ML estimates (not first-principles results).

ML-DFT (r2SCAN) predicts that the (112̄) facet of monoclinic Sr₃NF₃ (P2₁/m) (from the bulk band edges) has an E_vac − E_VBM of 2.71 eV.
ML-DFT (r2SCAN) predicts that the (111) surface of MnRu4SiB2 (I4/mcm) has a surface energy per unit area of 2.53 J/m2.
ML-r2SCAN with hybrid band edges gives amorphous Lu0.6Al0.4O1.5 on 4H-SiC (remark: a learned potential made the glass; this method failed a lab check) a conduction band discontinuity (Lu₀.₆Al₀.₄O₁.₅ minus 4H-SiC) of 0.56 eV.
ML-r2SCAN+rVV10 with HSE06 band edges gives Pb(001) on AlF3(01−12) (rhombohedral trifluoride structure) an electron barrier height of 1.42 eV.